Machine-learning estimates, not calculations

We ran estimated r2SCAN+rVV10 on La(0001) [P6₃/mmc] on top of Na(111) [Im3̄m] and found that its work of separation is 0.8 J/m².

We ran estimated r2SCAN+rVV10 on Fm-3m Fe3Al(111) on P63/mmc YSF(0001) (remark: this method failed a lab check: work of separation) and found that its work of separation is 1.25 J/m².

When P-4m2 AlInAs2(100) [zincblende (110)] on R-3m RbDyS2(10-14) is calculated with estimated r2SCAN+rVV10, the work of separation is 0.73 J/m².

When Ti₃AlN(111) [Pm3̄m] on top of ScAlN₂(100) [Pmc2₁] [wurtzite (11-20)] is calculated with estimated r2SCAN+rVV10 (remark: this method failed a lab check: work of separation), the work of separation is 3.03 J/m².

When K(100) [Im3̄m] on top of Pd₄S(001) [P4̄2₁c] is calculated with estimated r2SCAN+rVV10, the work of separation is 1.67 J/m².

We ran estimated r2SCAN+rVV10 on Ta₃Al₂C(100) [P4₁32] on top of Pt(100) [Fm3̄m] and found that its work of separation is 5.54 J/m².

We ran estimated r2SCAN+rVV10 on Co(111) [Fm3̄m] on top of Ni₂Ge(101) [Pnma] and found that its work of separation is 3.71 J/m².

When Im-3m Mo(110) on F-43m YPtSb(100) is calculated with estimated r2SCAN+rVV10 (remark: this method failed a lab check: work of separation), the work of separation is 2.74 J/m².